ML-r2SCAN gives cadmium bismuth oxide (CdBi2O6) (P-1) (at 300 kelvin) a lattice thermal conductivity without isotope scattering of 4 W/mK. ML-r2SCAN+rVV10 gives the (10-11) surface of barium radium bismuth oxide (Ba4Ra2Bi3O2) (R3m) a surface energy of 0.5 J m-2.